Predictions of a model fitted to DFT for possibly hypothetical materials (not first-principles results):

K<sub>2</sub>CrCl<sub>4</sub> (I4/mmm); ML-r2SCAN meta-GGA; magnon energy bandwidth: 128 meV
LaMnSiO4(OH) (P212121); ML-r2SCAN+U; speed of longitudinal sound waves: 6.38 km/s
C<sub>14</sub>H<sub>13</sub>AgF<sub>6</sub>N<sub>5</sub>Bi (P-1); ML-r2SCAN meta-GGA; r2SCAN-calculated gap in the absence of spin-orbit effects: 2.69 eV
BaCaMgSbAs (Cmc2<sub>1</sub>); ML-r2SCAN+rVV10; cohesive energy with SOC: 3.64 eV/atom
VRuRh3Ir (Amm2); ML-r2SCAN meta-GGA; bare intraband plasma frequency ħω_p: 5.07 eV
MgCdTe<sub>2</sub> (Pbcn); ML-r2SCAN+rVV10 shifted to the HSE06 gap; double refraction for 589 nm light: 0.111
HfVO4 (Cm); ML-GW (G0W0 from r2SCAN); estimated fundamental gap including spin–orbit effects: 1.73 eV
BaB4 (P4/mbm); ML-r2SCAN meta-GGA; elastic modulus c<sub>13</sub>: 33 GPa
Ti<sub>5</sub>SbSe<sub>3</sub> (Cm); ML-r2SCAN meta-GGA; interband contribution to ε<sub>2</sub> at 0.75 eV: 43.0
YNiAl (P-62m); ML-r2SCAN meta-GGA; Debye velocity: 2.92 km/s
LiSr2AgO4 (P4/mmm); ML-r2SCAN meta-GGA; DOS effective mass m<sub>d</sub>* of the conduction band: 1.49 m_e
KTlCu<sub>4</sub>As<sub>2</sub>O<sub>8</sub> (P2<sub>1</sub>); ML-r2SCAN shifted to the HSE06 gap; n(0): 1.98
CaGaSn(AsO<sub>4</sub>)<sub>3</sub> (Fmmm); ML-r2SCAN+U shifted to the HSE06 gap; estimated onset–gap separation (E<sub>onset</sub> − E<sub>gap</sub>): 0.742 eV
Sr<sub>2</sub>Ni<sub>3</sub>IO<sub>6</sub> (C2/m); ML-r2SCAN+U+rVV10; E(lowest non-FM order) − E(FM): -8 meV per magnetic atom
KNaHfF<sub>6</sub> (P-3); ML-r2SCAN meta-GGA; absolute infrared intensity of the most intense band: 665 km/mol
Re<sub>12</sub>H<sub>10</sub>Cl<sub>2</sub>N<sub>2</sub>O<sub>4</sub>Pd (P-1); ML-r2SCAN+rVV10; elastic modulus c<sub>66</sub>: 26.8 GPa
LuSn<sub>3</sub> (P6<sub>3</sub>/mmc); ML-BEEF-vdW; density of states at the Fermi energy: 0.444 per eV per atom
Y<sub>6</sub>InGa<sub>2</sub> (Immm); ML-r2SCAN meta-GGA; interband contribution to ε<sub>2</sub> at 0.5 eV: 48
Ra<sub>2</sub>Ca<sub>4</sub>N<sub>3</sub>Cl<sub>3</sub> (P-3m1); ML-r2SCAN meta-GGA; E: 78 GPa
Li5Ni (Cmmm); ML-r2SCAN meta-GGA; imaginary permittivity ε″ at 633 nm: 11.8
BaYCuS<sub>3</sub>(001) surface (Cmcm), from the bulk band edges; ML-HSE06 hybrid DFT; electron affinity: 2.67 eV
HfNiPdAl (P6<sub>3</sub>mc); ML-r2SCAN meta-GGA; ħω_p (max): 4.96 eV
BaSr<sub>3</sub>Cu<sub>8</sub>(BO<sub>3</sub>)<sub>8</sub> (P222); ML-r2SCAN meta-GGA; E: 93 GPa
NbP<sub>3</sub>Pt<sub>6</sub>O<sub>16</sub> (P31c); ML-r2SCAN shifted to the HSE06 gap; direct optical absorption coefficient α at λ = 589 nm: 2.4 per μm